| Compound | Method | Density ρ [g/cm3] |
|---|---|---|
| glassy Ge0.13Sb0.08Se0.79 | an ML model of a learned potential | 4.28 |
| glassy Ga0.28As0.08Sb0.07Te0.47Se0.1 | an ML model of a learned potential | 5.21 |
| amorphous As22Ge7Se71 | an ML model of a learned potential | 4.13 |
| glassy Ga0.13Ge0.22Te0.65 | an ML model of a learned potential | 5.28 |
| amorphous Sb17Se55S28 | an ML model of a learned potential | 4.09 |
| amorphous Si63Sr37 oxide | an ML model of a learned potential | 3.18 |
| glassy silicon scandium oxynitride (Sc/(Si+Sc) = 0.1, N/(N+O) = 0.09) | an ML model of a learned potential | 2.39 |
| glassy Si0.07As0.1Se0.83 | an ML model of a learned potential | 3.91 |
| glassy Ga0.05Si0.17Sb0.16Te0.2Se0.42 | an ML model of a learned potential | 4.35 |
| glassy Al0.38Si0.35Y0.27O1.68 | an ML model of a learned potential | 3.35 |
| glassy Si0.22Te0.67Se0.11 | an ML model of a learned potential | 4.56 |
| glassy Al0.36Si0.36Y0.28O1.68 | an ML model of a learned potential | 3.36 |
| glassy Al0.04Ge0.06Sb0.19Se0.71 | an ML model of a learned potential | 4.68 |
| amorphous Si68Mg32 oxynitride with 14% N | an ML model of a learned potential | 2.57 |
| glassy Ga0.08Te0.18S0.74 | an ML model of a learned potential | 3.12 |
| glassy Ge0.24Te0.18Se0.4S0.18 | an ML model of a learned potential | 3.97 |
| glassy Ge0.41As0.4S0.19 | an ML model of a learned potential | 4.40 |
| glassy Ge0.35Si0.13Te0.1Se0.42 | an ML model of a learned potential | 4.30 |
| amorphous Si34As6S40Se20 | an ML model of a learned potential | 2.21 |
| glassy Te0.76Al0.18La0.06O1.88 | an ML model of a learned potential | 4.54 |
| glassy Si0.83Ti0.17O2 | an ML model of a learned potential | 2.31 |
| amorphous La67Sn20Sb13 oxide | an ML model of a learned potential | 5.54 |
| amorphous La51Ti34As15 oxide | an ML model of a learned potential | 5.29 |
| glassy Si0.18Te0.5Se0.12S0.2 | an ML model of a learned potential | 4.10 |
| amorphous Sb90Ta10 oxide | an ML model of a learned potential | 4.67 |
| glassy Ta0.05Ge0.07Te0.04S0.84 | an ML model of a learned potential | 2.54 |
| glassy silicon titanium yttrium oxynitride (Ti/(Si+Ti+Y) = 0.34, Y/(Si+Ti+Y) = 0.29, N/(N+O) = 0.4) | an ML model of a learned potential | 4.12 |
| glassy Ta0.76Sc0.24O2.26 | an ML model of a learned potential | 6.09 |
| glassy silicon aluminum scandium oxynitride (Al/(Si+Al+Sc) = 0.36, Sc/(Si+Al+Sc) = 0.1, N/(N+O) = 0.15) | an ML model of a learned potential | 2.70 |
| glassy silicon tantalum yttrium oxynitride (Ta/(Si+Ta+Y) = 0.24, Y/(Si+Ta+Y) = 0.08, N/(N+O) = 0.29) | an ML model of a learned potential | 4.14 |
| glassy Si0.72Ta0.21Mg0.07O2.04 | an ML model of a learned potential | 3.30 |
| amorphous Si87Ta11Sc2 oxide | an ML model of a learned potential | 2.74 |